# Predictions of a model fitted to DFT (not first-principles results)

When La₂Cu(SO₄)₂(TeO₃)₂ (No. 2) is calculated with ML-r2SCAN and HSE06, the static dielectric constant is 10.2.
When LaSF (Pmma) is calculated with ML-r2SCAN, the static dielectric constant is 17.4.
When Li₂TiO₃ (No. 15) is calculated with ML-r2SCAN, the static dielectric constant is 35.5.
When MgC₂IBrF₆ (No. 1) is calculated with ML-r2SCAN and r2SCAN+rVV10, the static dielectric constant is 4.06.